To the reader: each result here is what a machine-learned model estimates the named functional would give, not a calculation or measurement. Some random noise has been added.

System: the molybdenum (110)/V-ended trivanadium silicide (001) boundary decorated with 4.6e14 boron atoms per square centimetre (remark: this method has passed no lab check, and failed one on pairs that react); functional: ML-estimated r2SCAN+rVV10; relaxed separation work (lower of the values for leaving the impurity on the film or on the substrate): about 5.0 J m⁻².
The short answer is that the ML-estimated r²SCAN relaxed separation work (lower of the values for leaving the impurity on the film or on the substrate) for iridium (001) deposited over a sheet density of 5.0e14 carbon atoms per cm² on titanium nitride (001) (remark: not checked against measurements) is 1.3 J m⁻².
The table lists the ML-estimated r2SCAN+rVV10 relaxed separation energy per unit area for nickel monoaluminide (110) bonded to yttrium fluoride (010) with boron at 9.6 atoms per nm² in between (remark: this method failed a lab check: a work of adhesion's change between two substrates) as 0.35 J m⁻².
For Na on Si's site next to interstitial C in zinc-blende SiGe (F-43m, an ordered alloy), the ML-estimated HSE06 binding energy (positive if they attract) (between neutral defects) is 2.61 eV.
Within ML-estimated HSE06, the binding energy Eb (neutral defects, energy cost of separating the pair) for N_O-Naᵢ in monoclinic ZrO₂ comes to about 3.1 eV.
The ML-estimated HSE06 result for the complex binding energy (neutral pair from neutral constituents, positive means attraction) of the palladium-bismuth pair (Pd_i–Bi_O) in o-HfO2 (Pca2_1) is 4.3 eV.
The ML-estimated HSE06 complex binding energy (positive if bound) for neutral defects for Mn on B's site next to W on B's site in BN (F-43m) is about 1.0 eV.
[ML-estimated HSE06] The binding energy Eb (positive = bound) for neutral defects for C at an interstitial site next to a Cr substitutional in diamond-cubic Ge (Fd-3m, no. 227) is 2.7 eV.
In this work, the total complex binding energy (summed formation energies of the neutral constituents minus that of the neutral cluster) for a complex of one vacancy and two S and one Sn on adjoining lattice sites in Ge at the ML-estimated HSE06 level is about 5.13 eV.
The relaxed work of adhesion for the rhodium (111)/Sr-ended strontium hafnate (101) stack with fluorine at 3.8 atoms per nm² between the layers (remark: not checked against measurements), according to ML-estimated r²SCAN, is about 1.1 J m⁻².
The ML-estimated HSE06 data give the binding energy (positive if they attract) (between neutral defects) for Bi on Sc's site next to Se on O's site in cubic Sc2O3 (Ia-3) as 0.3 eV.
System: a H–Cr defect pair (H_O–Cr_La) in rhombohedral lanthanum aluminate; functional: ML-estimated HSE06; E_bind (isolated defects minus complex) for neutral pair from neutral constituents: 0.18 eV.
Density functional theory with ML-estimated HSE06 puts the pairing energy for neutral defects (energy released on pairing) for Se on Ge's site next to interstitial Mn in zinc-blende SiGe (F-43m, an ordered alloy) at 1.2 eV.
ML-estimated r²SCAN predicts the work of separation for the tantalum (110)/β-gallia-type alumina (100) interface with fluorine at 3/4 monolayer coverage (remark: not checked against measurements) to be 0.2 J m⁻².
The ML-estimated HSE06 prediction for the pair binding energy (positive means attraction) for neutral pair from neutral constituents of Al on Ge's site next to interstitial Fe in zinc-blende SiGe (F-43m, an ordered alloy) is 1.0 eV.
